TiSn3S8 [R-3m] | ML-r²SCAN + SOC | conduction spin splitting coefficient α: 0.000 eV Å
RbCo2Mo2O10H3 [No. 12] | ML-r²SCAN+U | largest spin moment within a sphere: 2.6 μB
TaNbCu3Ag3S8 [No. 215] | ML-r²SCAN+rVV10 and r²SCAN | hole polaron mass: 0.9 m_e
RbRaBH4O5 [No. 2] | ML-r²SCAN+rVV10 | gap slope with pressure: 140 meV/GPa
V2Cu4As2Se7S7 [No. 1] | ML-HSE06 hybrid DFT | electronic polarisability: 74 Å³ per formula unit
Ca4CdF10 [C2/m] | ML-r²SCAN+U | vibrational free energy (1000 K): -283 meV/atom
Rb-Ti-In-Co compound Rb2Ti3In3Co4 [No. 123] | ML-r2SCAN meta-GGA | highest plasma frequency: 2.8 eV
Ru-Pt compound RuPt3 [No. 221] | ML-r2SCAN meta-GGA | permittivity at 633 nm (ε1): -27
Sr7Mg3Al8Sn7Ir7 [Amm2] | ML-r2SCAN meta-GGA | permittivity at 633 nm (ε2): 14
RbNaReH9 [Pnma] | ML-r2SCAN meta-GGA | strongest infrared line: 2000 cm-1
Ru-Pt-Cu-In compound RuPtCuIn5 [No. 44] | ML-r2SCAN meta-GGA | mean sound speed: 2.2 km/s
Tm-Ni-Pt compound Tm4NiPt2 [No. 166] | ML-r2SCAN meta-GGA | hydrostatic bulk modulus: 99 GPa
SrIn4Ni3Ir2 [Cmcm] | ML-r2SCAN meta-GGA | interband ε2 (0.5 eV): 75
bismuth iron oxide Bi2Fe2O5 [No. 62] | ML-r²SCAN+U | hydrostatic bulk modulus: 73 GPa
Mg3B6As6Pt21W4 [No. 139] | ML-r2SCAN meta-GGA | sunlight absorbed by an opaque piece: 39 %
Pt7GaSi2Sr2 [No. 139] | ML-r2SCAN meta-GGA | width of hyperbolic range: 0.00 eV
Pd-Ti-Y compound Pd2TiY [No. 123] | ML-r2SCAN meta-GGA | cohesive energy: 5.0 eV/atom
ErPtP [P63/mmc] | ML-r2SCAN meta-GGA | mean interband ε2 from 800 to 2500 nm: 19
KNaGa2Ti4O12 [C2/c], neutral Ga vacancy, Ga-rich | ML-r2SCAN meta-GGA | unrelaxed formation energy: 11 eV
Y-Ho-Pt compound Y4Ho3Pt2 [No. 10] | ML-r2SCAN meta-GGA | resistivity times mean free path along worst axis: 44 ×10⁻¹⁶ Ω m²
Sc4SiON2 [I4/mmm] | ML-r2SCAN meta-GGA | longitudinal sound speed: 8.8 km/s
sodium strontium aluminum fluoride NaSrAlF6 [No. 161] | ML-r2SCAN meta-GGA | hole mass (along c): 16 m_e
Tm5La4 [Pnma] | ML-r2SCAN meta-GGA | states at Fermi level with spin-orbit coupling: 1.2 per eV per atom
LaNGe [No. 43] | ML-r2SCAN meta-GGA | interband ε2 (3 eV): 8